These calculated values have been blurred a little, so none is exact

Within approximate HSE06, P substituting for Si immediately neighbouring one Ga atom in place of a host Si atom in diamond cubic Si (space group Fd-3m) is found to have a binding energy of the complex formed via Ga_Si(-1) + P_Si(+1) → Ga_Si–P_Si(0) of 0.94 eV.
Within approximate r2SCAN, interstitial Li diffusion in ZnO (space group P63mc) (wurtzite, charge +1) is found to have an activation energy for migration (along [0 0 1]) of 0.44 eV.
Within approximate HSE06, As on Si's site next to B on C's site in 4H-SiC (space group P63mc) is found to have a charge-neutral pair binding energy of 3.48 eV.
Within approximate HSE06, a complex of In substituting for Hf and a Ta_Hf substitution in monoclinic HfO2 (space group P21/c) is found to have a defect-pair binding energy for In_Hf(-1) + Ta_Hf(+1) → In_Hf–Ta_Hf(0) of 0.82 eV.
The Mg-on-Hf substitution with Y at a site normally held by Hf as its nearest neighbour in Hf0.5Zr0.5O2 in hafnia's polar orthorhombic form, with Hf and Zr in alternate (001) planes was studied in approximate HSE06 (remark: Mg_Hf–Y_Hf(-3) can rearrange into a lower defect; Mg_Hf–Y_Hf can rearrange into a lower defect), where its ε(-1/-3) − E_V equals 2.02 eV.
The nearest-neighbour pair of Ti on the Al sublattice and Ge substituting for Al in alpha-Al2O3 (space group R-3c) was studied in approximate HSE06, where its position of the -1/-2 level above the VBM equals 6.32 eV.
Within approximate r2SCAN, interstitial Ge atoms, q = +2 in zinc-blende InP is found to have a diffusion barrier (in all three dimensions) of 1.41 eV.
Within approximate r2SCAN, Cu migration by the interstitial mechanism in TiO2 (space group I41/amd) (anatase, charge +2, unpaired electrons: 1) is found to have an activation energy for migration (in all three dimensions) of 1.02 eV.